# Neural-network predictions for real and hypothetical materials

ML-r2SCAN run on BaIrIn3 (space group Pnma), (100) surface finished: surface energy = 0.8 J m-2
an ML model of a learned potential run on amorphous La0.54Si0.3Y0.16O0.931N0.479 finished: volumetric mass density = 5.3 g cm⁻³
ML-r2SCAN run on LiIn(SeO4)2 (space group C2/m), (001) surface finished: surface energy = 0.3 J m-2
ML-r2SCAN run on Co2Ge3 (space group P-3m1) finished: modulus of rigidity = 67 GPa
ML-r2SCAN+rVV10 run on C8H18B2O9 (space group P1, no. 1) finished: average electron effective mass = 5 m_0
ML-r2SCAN+rVV10 run on platinum(001) coating on α-MoB-type molybdenum monoboride (110) (remark: this method failed a lab check) finished: interfacial work of separation = 4.5 J m-2
ML-HSE06 run on MnZnCr2O6 (space group R3) finished: predicted energy band gap = 3.0 eV
ML-r2SCAN run on ordered Zr0.2Ti0.8C (space group C2/m, no. 12) finished: bulk modulus B = 251 GPa
ML-r2SCAN run on Pb(IO3)2 (space group P21/c) finished: average electron effective mass = 1.2 m_0
ML-r2SCAN run on Be3Sb(111) (space group Pm-3m, no. 221) finished: E_ads(O) from r2SCAN = -1.8 eV
an ML model of the study of a defect (r2SCAN+rVV10, against HSE06's band edges, with one trapped carrier's self-interaction removed) run on ordered Hg0.25Cd0.75S (space group P-43m, no. 215), manganese on the cadmium site (remark: further charges may be stable) finished: energy of formation of the defect with the Fermi energy at the gap centre, in the growth limit that favours it = 0.0 eV
ML-r2SCAN run on Pr4Zr3O12 (space group P-1, no. 2), for T = 300 K finished: phonon thermal conductivity of the isotopically pure crystal = 5 W/m-K
ML-r2SCAN+rVV10 run on amorphous Si0.82Mg0.18O1.346N0.316 (remark: a learned potential made the glass) finished: Young's modulus = 101 GPa
ML-r2SCAN run on amorphous S8Ge8Se60Te24 (remark: a learned potential made the glass) finished: zero-frequency dielectric constant = 14
ML-r2SCAN+rVV10 run on amorphous Ge43S32Se25 (remark: a learned potential made the glass) finished: Young's modulus = 26 GPa
ML-r2SCAN+rVV10 run on RuAl2(001) (Fddd) with a NdPt2(110) (Fd-3m) overlayer (remark: this method failed a lab check) finished: interfacial work of separation = 3.2 J m-2
ML-HSE06 run on Y4Sc3NO13 (space group Pcca, no. 54) finished: predicted energy band gap = 4.3 eV
ML-r2SCAN+U and HSE06 run on Mg2VSO7 (space group Cmcm, no. 63) finished: high-frequency dielectric constant = 2.9
ML-r2SCAN run on Sr2Mn3AlInRu (space group P3m1, no. 156), neutral manganese vacancy, Mn-rich growth conditions finished: defect formation enthalpy ΔH_f = 0.8 eV
ML-r2SCAN with HSE06 band edges run on PtZn on top of InAlAs2(001) (remark: this method failed a lab check) finished: n-type Schottky barrier = 0.6 eV
ML-r2SCAN+rVV10 run on Zr(CN2)2 (space group Pbcn) finished: effective mass of holes = 1.3 m_0
ML-r2SCAN with HSE06's shift run on amorphous Al47Hf45Zr8 oxide (remark: a learned potential made the glass; this method failed a lab check) finished: predicted optical band gap (Tauc) = 5.6 eV
ML-r2SCAN+rVV10 run on NiSi3P4(101) (I-42m) with a MgAg(110) (Pm-3m) overlayer (remark: this method failed a lab check) finished: interfacial work of separation = 1.7 J m-2
ML-r2SCAN run on SrLi5Cu3BiAs2 (space group I4/mmm, no. 139) finished: ΔE_f = -0.6 eV/atom
an ML model of the study of a defect (r2SCAN+rVV10, against HSE06's band edges) run on AlP (space group P6_3mc, no. 186), interstitial thallium atom (remark: further charges may be stable) finished: energy of formation of the defect with the Fermi energy at the gap centre, in the growth limit that favours it = 3.5 eV
ML-r2SCAN+rVV10 with HSE06 band edges run on RbSb2Se3 (space group Pnma), I on Se's site, in the growth that favours it most (remark: further charges may be stable) finished: formation energy (E_F = E_g/2) = 0.8 eV
an ML model of the study of a defect (r2SCAN, against HSE06's band edges) run on Sc3IrO6 (space group R-3, no. 148), interstitial hydrogen atom (remark: further charges may be stable) finished: energy of formation of the defect with the Fermi energy at the gap centre, in the growth limit that favours it = 2.0 eV
ML-r2SCAN run on Ca20Yb15Cu3Ni2 (space group Pmm2, no. 25) finished: bulk modulus B = 22 GPa
an ML model of a dielectric-dependent hybrid + spin-orbit coupling run on KTaO3/SrHf0.25Ge0.75O3 on GdScO3(001) (remark: this method failed a lab check) finished: conduction band lineup (SrHf0.25Ge0.75O3 measured from KTaO3) = 0.9 eV
ML-r2SCAN run on Ag3CuS2 (space group Ibam, no. 72) finished: static ε_r = 12
an ML model of a dielectric-dependent hybrid + spin-orbit coupling run on bismuth scandate/Sr0.5Pb0.5Hf0.5Ti0.5O3 heterojunction on SrTiO3(001) (remark: this method failed a lab check) finished: valence band lineup (BiScO3 measured from Sr0.5Pb0.5Hf0.5Ti0.5O3) = 0.0 eV
ML-r2SCAN run on Ir3Mo on amorphous ZrO2 with 7 O/nm² between them (remark: a learned potential made the glass; this method failed a lab check) finished: effective gate work function φ_m,eff = 5.5 eV